Formula & Method & Result \\
\hline
interface of In0.375Al0.375Ga0.25As0.6875P0.3125 with Cd0.875Mg0.125S0.8125Te0.1875, coherently strained to (001)-oriented InP & ML-HSE06 + SOC & predicted energy gap of Cd0.875Mg0.125S0.8125Te0.1875 1.7 eV \\
Al0.625Ga0.375As0.25Sb0.75/MgSe0.25Te0.75 on GaSb(001) & ML-HSE06 + SOC & predicted energy gap of MgSe0.25Te0.75 2.7 eV \\
GaAs/In0.125Al0.8125Ga0.0625As0.8125P0.1875 on InP(001) & ML-HSE06 + SOC & predicted energy gap of In0.125Al0.8125Ga0.0625As0.8125P0.1875 1.6 eV \\
In0.1875Al0.0625Ga0.75As/AlAs0.6875Sb0.3125 on GaAs(001) & ML-HSE06 + SOC & predicted energy gap of AlAs0.6875Sb0.3125 1.3 eV \\
In0.5Al0.5P/InAs on GaAs(001) & ML-HSE06 + SOC & predicted energy gap of InAs 0.37 eV \\
In0.125Al0.625Ga0.25N/Al0.125Ga0.875N on GaN(0001) & ML-HSE06 + SOC & predicted energy gap of Al0.125Ga0.875N 3.5 eV \\
interface of Ge0.0625Si0.9375 with Sn, coherently strained to (001)-oriented Si0.71875Ge0.28125 & ML-HSE06 + SOC & predicted energy gap of Sn 0.28 eV \\
interface of Al0.75In0.25As with GaSb, coherently strained to (001)-oriented In0.375Al0.625As & ML-HSE06 + SOC & predicted energy gap of GaSb 0.6 eV \\
interface of Ga0.1875Al0.8125As with Ge, coherently strained to (001)-oriented GaAs & ML-HSE06 + SOC & predicted energy gap of Ge 0.7 eV \\
interface of Sn0.09375Ge0.90625 with Ge0.40625Si0.59375, coherently strained to (110)-oriented ZnS0.4Te0.6 & ML-HSE06 + SOC & predicted energy gap of Si0.59375Ge0.40625 0.55 eV \\
Al0.875In0.125N/Al0.3125Ga0.6875N on GaN(0001) & ML-HSE06 + SOC & predicted energy gap of Al0.3125Ga0.6875N 3.8 eV \\
interface of In0.9375Al0.0625As0.875Sb0.125 with Ga0.375Al0.625Sb, coherently strained to (001)-oriented ZnTe & ML-HSE06 + SOC & predicted energy gap of Al0.625Ga0.375Sb 1.2 eV \\
interface of ZnTe0.6875S0.3125 with Al0.375Ga0.625As0.875P0.125, coherently strained to (001)-oriented GaAs & ML-HSE06 + SOC & predicted energy gap of Al0.375Ga0.625As0.875P0.125 1.9 eV \\
interface of Ga0.875In0.125N with Ga0.8125In0.1875N, coherently strained to (0001)-oriented GaN & ML-HSE06 + SOC & predicted energy gap of In0.1875Ga0.8125N 2.4 eV \\
GaAs/Si0.59375Ge0.40625 on In0.0625Al0.9375As(001) & ML-HSE06 + SOC & predicted energy gap of Si0.59375Ge0.40625 0.7 eV \\
interface of GaSb0.75As0.25 with Al0.3125In0.6875As, coherently strained to (001)-oriented InP & ML-HSE06 + SOC & predicted energy gap of In0.6875Al0.3125As 1.0 eV \\
interface of In0.25Ga0.75As0.1875Sb0.8125 with AlSb0.5As0.5, coherently strained to (001)-oriented GaAs & ML-HSE06 + SOC & predicted energy gap of AlAs0.5Sb0.5 1.2 eV \\
InAs0.1875P0.8125/AlSb on InAs(001) & ML-HSE06 + SOC & predicted energy gap of AlSb 1.4 eV \\
interface of GaSb0.125As0.875 with Ga0.75Al0.25As, coherently strained to (001)-oriented AlP0.8125Sb0.1875 & ML-HSE06 + SOC & predicted energy gap of Al0.25Ga0.75As 1.7 eV \\
interface of In0.1875Al0.5Ga0.3125P with Ga0.125Al0.875P, coherently strained to (110)-oriented Si0.5Ge0.5 & ML-HSE06 + SOC & predicted energy gap of Al0.875Ga0.125P 2.1 eV \\
interface of Ga0.5625Al0.4375Sb with Ga0.25In0.75As, coherently strained to (001)-oriented InAs0.625P0.375 & ML-HSE06 + SOC & predicted energy gap of In0.75Ga0.25As 0.36 eV \\
interface of Al0.375In0.625Sb with Al0.1875In0.8125Sb, coherently strained to (001)-oriented InAs & ML-HSE06 + SOC & predicted energy gap of In0.8125Al0.1875Sb 0.46 eV \\
interface of Si0.90625Ge0.0625Sn0.03125 with GaAs, coherently strained to (001)-oriented Si0.75Ge0.25 & ML-HSE06 + SOC & predicted energy gap of GaAs 1.2 eV \\
interface of Ga0.1875In0.8125As with InP0.9375As0.0625, coherently strained to (001)-oriented InP & ML-HSE06 + SOC & predicted energy gap of InAs0.0625P0.9375 1.3 eV \\